Q: What does ML-DFT (r2SCAN) give for the Cr-Mn-Rh compound Cr$_{2}$MnRh$_{3}$ in P2/c?
A: The bulk modulus is 178 GPa.

Q: What does ML-DFT (PBEsol) give for strontium lead nitride (Sr$_{9}$Pb$_{3}$N$_{2}$) in P$\bar{3}$m1?
A: The bulk modulus is 34.1 GPa.